A fitted model's guesses for possibly hypothetical materials.

* amorphous Ge35Sb19Te46: ML-r2SCAN+D3 (remark: a learned potential made the glass) estimated gap without tail states 0.94 eV
* non-crystalline Ga26.7Al13.6Y3.5O37.7N18.6: ML-HSE06 hybrid DFT (remark: a learned potential made the glass) estimated gap with tail states 3.45 eV
* amorphous As21Te69Se10: ML-HSE06 hybrid DFT (remark: a learned potential made the glass) estimated gap without tail states 1.28 eV
* amorphous Si69Cu25Ta6 oxide: ML-HSE06 hybrid DFT (remark: a learned potential made the glass) estimated gap with tail states 4.90 eV
* non-crystalline GaSbTeSe (atomic ratio Ga:Sb:Te:Se = 20:7:26:47): ML-HSE06 hybrid DFT (remark: a learned potential made the glass) estimated gap without tail states 1.55 eV
* amorphous Si75Sr25 oxynitride with 11% N: ML-r2SCAN meta-GGA (remark: a learned potential made the glass) estimated gap with tail states 3.70 eV
* amorphous Sb37Ge6Se46Te11: ML-HSE06 hybrid DFT (remark: a learned potential made the glass) estimated gap without tail states 1.73 eV
* amorphous Ge28Ga61Se11: ML-r2SCAN+D3 (remark: a learned potential made the glass) estimated gap without tail states 1.54 eV
* non-crystalline SiTeSe (atomic ratio Si:Te:Se = 14:6:80): ML-r2SCAN+D3 (remark: a learned potential made the glass) estimated gap without tail states 1.65 eV
* amorphous Se69Y31 oxynitride with 32% N: ML-r2SCAN meta-GGA (remark: a learned potential made the glass) estimated gap with tail states 2.46 eV
* amorphous Ge78Al22 oxynitride with 18% N: ML-r2SCAN meta-GGA (remark: a learned potential made the glass) estimated gap with tail states 2.93 eV
* non-crystalline Al22.7Ge17.8O39.3N20.2: ML-HSE06 hybrid DFT (remark: a learned potential made the glass) estimated gap with tail states 3.76 eV
* non-crystalline Ge20.5Y19.7O38.3N21.5: ML-HSE06 hybrid DFT (remark: a learned potential made the glass) estimated gap with tail states 3.76 eV
* non-crystalline Si26.5Sc10.8Al1.2O43.1N18.5: ML-HSE06 hybrid DFT (remark: a learned potential made the glass) estimated gap with tail states 4.31 eV
* amorphous Mg62Sb38 oxide: ML-HSE06 hybrid DFT (remark: a learned potential made the glass) estimated gap with tail states 4.02 eV
* non-crystalline Si23.1La11.4Sr3.4O52.8N9.3: ML-r2SCAN meta-GGA (remark: a learned potential made the glass) estimated gap with tail states 3.66 eV
* non-crystalline Ta29.3Sc2.2O52.8N15.8: ML-r2SCAN meta-GGA (remark: a learned potential made the glass) estimated gap with tail states 2.69 eV
* non-crystalline SiSbTeSeS (atomic ratio Si:Sb:Te:Se:S = 26:13:15:14:32): ML-r2SCAN+D3 (remark: a learned potential made the glass) estimated gap without tail states 1.83 eV
* non-crystalline Si20.8La10.4Ti7.3O40.6N20.9: ML-HSE06 hybrid DFT (remark: a learned potential made the glass) estimated gap with tail states 3.43 eV
* non-crystalline GeSbSeS (atomic ratio Ge:Sb:Se:S = 32:10:41:17): ML-HSE06 hybrid DFT (remark: a learned potential made the glass) estimated gap without tail states 2.12 eV
* amorphous Sc61Si36Sr3 oxynitride with 23% N: ML-r2SCAN meta-GGA (remark: a learned potential made the glass) estimated gap with tail states 3.26 eV
* non-crystalline GeAsS (atomic ratio Ge:As:S = 22:23:55): ML-r2SCAN+D3 (remark: a learned potential made the glass) estimated gap without tail states 2.04 eV
* non-crystalline SiAsS (atomic ratio Si:As:S = 5:32:63): ML-r2SCAN+D3 (remark: a learned potential made the glass) estimated gap without tail states 2.24 eV
* non-crystalline Si28.7Sr6Mg2.6O56.5N6.3: ML-r2SCAN meta-GGA (remark: a learned potential made the glass) estimated gap with tail states 3.81 eV